Mn3NTe in Pm-3m by ML-DFT (PBEsol) => resistivity at 300 K 67 μΩ cm
tetragonal MgP3Rh6Si in #123 by ML-DFT (PBEsol) => resistivity at 300 K 42.8 μΩ cm
rhombohedral Hf2NSc in #166 by ML-DFT (r2SCAN) => resistivity at 300 K 56 μΩ cm
hexagonal EuIn9Ir2 in #191 by ML-PBEsol with spin–orbit coupling => resistivity at 300 K 47 μΩ cm
ZrTaRu2 in Fm-3m by ML-PBEsol with spin–orbit coupling => resistivity at 300 K 34.4 μΩ cm
YB4 in P4/mbm by ML-DFT (r2SCAN) => resistivity at 300 K 17.4 μΩ cm
monoclinic Al3CeCuLa2Ni7 in #3 by ML-DFT (PBEsol) => resistivity at 300 K 49 μΩ cm
Zn8NiGe2Sb9 in P-43m by ML-DFT (r2SCAN) => resistivity at 300 K 39.5 μΩ cm
orthorhombic B2LaRu3 in #57 by ML-DFT (r2SCAN) => resistivity at 300 K 61 μΩ cm
tetragonal H2Pt2Sn in #139 by ML-DFT (PBEsol) => resistivity at 300 K 13.3 μΩ cm
Ba6IrCu2 in Pnnm by ML-DFT (r2SCAN) => resistivity at 300 K 74 μΩ cm
tetragonal AgAl2Ti in #123 by ML-DFT (r2SCAN) => resistivity at 300 K 12.6 μΩ cm
ScTi3Mo2Ge6 in P-6m2 by ML-DFT (r2SCAN) => resistivity at 300 K 65 μΩ cm
hexagonal Hg2La in #194 by ML-DFT (r2SCAN) => resistivity at 300 K 95 μΩ cm
Sr2Ho3Te6 in C2/m by ML-DFT (r2SCAN) => resistivity at 300 K 42.5 μΩ cm
triclinic Ag33GaPdSr20 in #2 by ML-DFT (PBEsol) => resistivity at 300 K 36.9 μΩ cm
trigonal C3Hf2Th in #164 by ML-DFT (PBEsol) => resistivity at 300 K 25.5 μΩ cm
rhombohedral Hf3N4Ti in #166 by ML-DFT (r2SCAN) => resistivity at 300 K 22.2 μΩ cm
hexagonal Ga3Mg2Zn in #194 by ML-DFT (r2SCAN) => resistivity at 300 K 15.3 μΩ cm
MgNbIn2Pd6 in Pccm by ML-DFT (r2SCAN) => resistivity at 300 K 30.2 μΩ cm
PrGa2Si2 in P-3m1 by ML-DFT (r2SCAN) => resistivity at 300 K 20.8 μΩ cm
cubic Cu4GeMg in #216 by ML-DFT (r2SCAN) => resistivity at 300 K 13.5 μΩ cm
tetragonal BiTi2 in #139 by ML-DFT (r2SCAN) => resistivity at 300 K 63 μΩ cm
tetragonal BaRhSi in #129 by ML-DFT (r2SCAN) => resistivity at 300 K 33.2 μΩ cm
trigonal As2TeY3 in #164 by ML-DFT (r2SCAN) => resistivity at 300 K 21.0 μΩ cm
tetragonal BiZr3 in #86 by ML-DFT (PBEsol) => resistivity at 300 K 198 μΩ cm
hexagonal HoP15Pt7Zr14 in #194 by ML-DFT (r2SCAN) => resistivity at 300 K 80 μΩ cm
hexagonal RhSe2Zr6 in #189 by ML-DFT (PBEsol) => resistivity at 300 K 61 μΩ cm
hexagonal KSb5Ti3 in #191 by ML-DFT (r2SCAN) => resistivity at 300 K 72 μΩ cm
cubic La7Mg4PaSn4 in #225 by ML-DFT (r2SCAN) => resistivity at 300 K 122 μΩ cm
NpSi2Ni6P4N8 in R-3m by ML-DFT (r2SCAN) => resistivity at 300 K 50 μΩ cm
orthorhombic Bi4Ca4Sr3 in #71 by ML-DFT (r2SCAN) => resistivity at 300 K 100 μΩ cm